At the ML-r2SCAN level, AlTlSr2O5 (space group Cmc21) (300 K) shows an isotope-pure lattice thermal conductivity (LTC) of 2.77 W/(m·K).
At the ML-r2SCAN+rVV10 level, Na0.25In0.21Se0.54 glass (remark: a learned potential made the glass) shows a density of 4.73 g/cm3.
At the ML-HSE06+SOC level, In0.5625Ga0.4375As0.1875P0.8125/AlSb, pseudomorphic on InP(001) (remark: this method failed a lab check) shows a barrier height for electrons going from In0.5625Ga0.4375As0.1875P0.8125 to AlSb of 0.51 eV.
According to ML-r2SCAN, SrSbAs (space group P21/m) has an estimated bandgap energy of 0.00 eV.
At the ML-r2SCAN+rVV10 level, a rhombohedral PdCoO2(0001)/orthorhombic Ta3S2(010) junction (remark: this method failed a lab check) shows a work of separation of 2.34 J/m2.
At the ML-r2SCAN with HSE06 band edges level, the Th(La) defect in AlBeLa3S7 (space group P63) (remark: further charges may be stable) shows a trap level E_t − E_v (+/0) of 2.66 eV.
According to ML-r2SCAN, amorphous Ge44Sn11S25Te20 (remark: a learned potential made the glass) has a static relative permittivity ε_r of 30.3.
At the ML-r2SCAN level, AlRh4Mn3 (space group I4/mmm) shows an unscreened plasma frequency of 3.59 eV.
At the ML-r2SCAN with HSE06's shift level, amorphous Ti42Cu30Ca28 oxide (remark: a learned potential made the glass; this method failed a lab check) shows an estimated Tauc band gap of 4.02 eV.
At the ML-r2SCAN+U level, Cu2Pd3O5 (space group Pc) shows a shear modulus of 46.7 GPa.
According to ML-r2SCAN+U and HSE06, FeSeO4F (space group P-1) has an optical dielectric constant of 3.29.
At the ML-r2SCAN level, a dilute Hf solute in Pt (space group Fm-3m) shows an impurity solution energy relative to its pure element of -4.50 eV.
According to ML-r2SCAN, ScCa4 (space group I41/amd) has an unscreened plasma frequency of 2.20 eV.
According to ML-DD-RSH-CAM, Zn on Gd's site in ZnGd2Si3O10 (space group P21/m) (remark: further charges may be stable) has a trap level E_t − E_v (0/-) of 2.38 eV.
At the ML-r2SCAN level, Ga8Cu2Pt3 (space group Cmmm) shows an unscreened plasma frequency of 6.03 eV.
According to ML-r2SCAN+rVV10 with HSE06 band edges, the CoSi2(110)–ML BiOI interface (remark: this method failed a lab check) has an n-type Schottky barrier of -0.26 eV.
At the ML-r2SCAN+U level, the V(O) (q = 0) defect in NbTl2RbO4 (space group Imm2) (O-rich limit) shows an E_f of 4.85 eV.
According to ML-r2SCAN+rVV10, monolayer PtS2 on Au(110) has a W_ad (unrelaxed) of 0.92 J/m2.
At the ML-r2SCAN+rVV10 with HSE06 band edges level, Fm-3m ThP(100) on F-43m GaAs(110) (remark: this method failed a lab check) shows an n-type Schottky barrier of 0.77 eV.
According to ML-r2SCAN, amorphous S76Mg19K5 oxide (remark: a learned potential made the glass) has a static relative permittivity ε_r of 5.54.
At the ML-r2SCAN level, Sc3Tl on amorphous Al2O3 (remark: a learned potential made the glass; this method failed a lab check) shows an effective metal work function of 3.47 eV.
According to ML-r2SCAN, Cu4PtCa (space group P-6m2) has a B_0 of 122 GPa.
At the ML-r2SCAN and HSE06 level, Mn2Na2Se3 (space group C2/c) shows a static dielectric constant ε_0 of 9.2.